Estimates, from a fitted model

# ML-estimated formation enthalpy [eV/at.]; ML-estimated volume per atom [Å³]; ML-estimated highest phonon frequency [cm⁻¹]; ML-estimated bulk modulus [GPa]
GeO2Pb, -1.38 16.56 600 55
Fe3Mo5O18, -1.86 15.07 940 50
PrGd3Ir2O10, -2.73 13.20 690 160
Ti3Zn22Rh7, -0.38 14.42 280 130
SnI, -0.37 37.0 110 20
Lu(HO)3 [P63/m], -2.07 8.45 3800 76
DyMo2, 0.01 19.57 290 150
CuAs0.8P0.2O5.5H4, -1.20 9.59 3000 43
SSb, -0.27 25.5 300 27
BaSrGa4O8, -2.59 14.63 810 80
InPt, -0.55 19.33 180 140
Li2PdBr6 [Fm-3m], -0.98 25.3 310 19
Gd2OsO5, -2.83 13.38 730 150
Ni2SeO5, -1.11 11.15 860 110
SrLi2O2, -2.45 12.09 510 80
BiO5, -0.34 14.90 1000 30